Estimates from a network trained on simulations for real and hypothetical materials:

Within ML-r2SCAN+rVV10, the (1 0 -2) facet of YP₃Se₆ (P2₁/m) is found to have a surface energy γ of 0.23 J/m².

The (1 0 3) facet of WRuB₆ (Imm2) was studied in ML-r²SCAN, where its surface energy γ equals 2.86 J/m².